Approximate values from a learned model for known or invented materials (not simulated directly).

Within ML-r²SCAN, quasi-harmonic to first order, ZrIn7Ag24Sn14As2 (space group Cmcm) is found to have a mean linear thermal expansion at 300 K by r2SCAN of 19 10⁻⁶/K.

Y3PoI7 (space group P3m1, trigonal) was studied in ML-r²SCAN+rVV10, where its mean electron mass equals 0.8 electron masses.

Within ML-HSE06, GaInSeS (space group P-3m1, trigonal) is found to have an estimated band gap of 1.6 eV.

Within ML-r2SCAN, a neutral S vacancy in TlBa2Mn2SiS4 (space group P-4) (S-rich) is found to have a defect formation energy of 3.7 eV.